Learned estimates of DFT results for known or invented materials.

At the ML-r2SCAN+rVV10 level, Cs4Sr5Hg2As4P2 in P-1 shows a m<sub>h</sub> of 1.60 mₑ. At the ML-r2SCAN+rVV10 level, K2CrSb2S7 in C2/m shows a m<sub>h</sub> of 4.0 mₑ. At the ML-r2SCAN+U level, palladium manganese fluoride (PdMnF<sub>6</sub>) in R-3, #148 (at 300 K) shows a lattice thermal conductivity κ<sub>l</sub> in the absence of isotopic disorder of 8.1 W m⁻¹ K⁻¹. At the ML-LDA level, zinc titanium tungsten nitride (Zn<sub>2</sub>TiWN<sub>4</sub>) in P6<sub>3</sub>/mmc, #194 shows a G of 110 GPa. According to ML-HSE, the (110) face of sodium aluminum telluride (NaAlTe<sub>2</sub>) in I-42d, #122 (from the bulk band edges) has a valence band maximum below the vacuum level of 5.76 eV. According to ML-r2SCAN+rVV10, yttrium thallium lead chloride (YTlPbCl<sub>6</sub>) in P312, #149 has a m<sub>h</sub> of 1.42 mₑ. At the ML-r2SCAN+rVV10 with HSE06 band edges level, a ScAlN<sub>2</sub>(110) [wurtzite (10-10)]/SnNb<sub>2</sub>O<sub>6</sub>(100) junction shows a valence band offset E<sub>v</sub>(film) − E<sub>v</sub>(substrate) of -0.10 eV. According to ML-r²SCAN, zirconium scandium cobalt silicide (Zr<sub>2</sub>Sc<sub>3</sub>Co<sub>5</sub>Si<sub>5</sub>) in Pnma, #62 has an electron-phonon resistivity at 300 K of 115 μΩ-cm. According to ML-r2SCAN+U, CaZnP4O12 in C2/c has an incompressibility of 56 GPa. According to ML-HSE06 with spin–orbit coupling, In0.125Al0.875N/Al0.75Ga0.25N on GaN(0001) (remark: this method failed a lab check) has a conduction band offset E<sub>c</sub>(second layer) − E<sub>c</sub>(first layer) of 0.29 eV. According to ML-r2SCAN+rVV10, Si<sub>2</sub>Se<sub>3</sub> in C2, #5 has a formation energy of -0.41 eV per atom. According to ML-r²SCAN, the (100) face of potassium indium copper sulfide (KIn<sub>2</sub>CuS<sub>4</sub>) in Cmc2<sub>1</sub>, #36 (from the bulk band edges) has a valence band maximum below the vacuum level of 4.78 eV. At the ML-r2SCAN+rVV10 level, sodium cobalt sulfide (Na<sub>6</sub>CoS<sub>4</sub>) in Fdd2, #43 (at 300 K) shows a lattice thermal conductivity κ<sub>l</sub> in the absence of isotopic disorder of 1.36 W m⁻¹ K⁻¹. At the ML-r²SCAN level, the (110) surface of PtAlO4 in Cmmm shows a work function Φ of 7.14 eV. At the ML-r2SCAN+rVV10 level, the Nb<sub>2</sub>CS<sub>2</sub>/WSSe monolayer (S side down) contact shows an energy per unit area to separate the interface into unrelaxed slabs of 0.34 J/m². According to an ML model of the study of a defect (r2SCAN+rVV10, against HSE06's band edges), interstitial Al in Hg2CdTe2Se in Cmc21 (remark: further charges may be stable) has a defect formation energy for a midgap Fermi level, minimized over the allowed atomic chemical potentials of 1.05 eV. According to ML-DD-RSH-CAM, V<sub>Y</sub> in YBi<sub>2</sub>O<sub>4</sub>F in P4/mmm, #123 (remark: further charges may be stable) has a trap level E<sub>t</sub> − E<sub>v</sub> (+1/0) of 1.30 eV. According to ML-GGA-PBEsol, intermetallic Ca<sub>3</sub>Mg<sub>4</sub>Cu<sub>2</sub>(110) in P2<sub>1</sub>2<sub>1</sub>2<sub>1</sub>, #19 has a work function Φ of 3.07 eV. According to ML-r2SCAN+rVV10 with HSE06 band edges, a Zr<sub>2</sub>N<sub>2</sub>S(0001)/GaS(0001) junction has a valence band offset E<sub>v</sub>(film) − E<sub>v</sub>(substrate) of 0.50 eV. At the ML-r²SCAN level, Hf20Nb6N27 in Fm-3m shows a formation energy of -1.72 eV per atom. At the ML-r²SCAN level, InSn on amorphous Al2O3 (remark: a learned potential made the glass; this method failed a lab check) shows an effective work function (EWF) of 4.13 eV. At the ML-HSE level, Be3Ga4InSi3BN12 in Pc shows an estimated band-gap energy of 4.86 eV. According to ML-RPBE, the (001) surface of Pt5Ge in C2/m has a specific surface energy of 1.02 J/m². At the ML-r²SCAN level, intermetallic Co<sub>2</sub>HfGa in Fm-3m, #225 shows a G of 98 GPa.